Surrogate-model predictions for real and hypothetical materials (not first-principles results):

With ML-DFT-r2SCAN, we obtain for Mg$_3$Rh$_9$Sc$_8$Y$_4$ [#123] a single-crystal elastic constant C13 of 69 GPa.
With ML-r2SCAN+rVV10 with HSE06 band edges, we obtain for Cu$_2$CdSnTe$_4$(001) (I$\bar{4}$2m) on top of AlAs(110) (F$\bar{4}$3m) a conduction band offset of Cu$_2$CdSnTe$_4$ with respect to AlAs of -0.63 eV.
Calculations on cadmium selenide (CdSe) [#160] with ML-r2SCAN+rVV10 yield an energy of zero-point lattice vibrations of 22.9 meV atom⁻¹.
With ML-DFT-HSE06, we obtain for Bi2NiMnS4Br2 [C2/m] a predicted energy gap including spin-orbit interaction of 1.74 eV.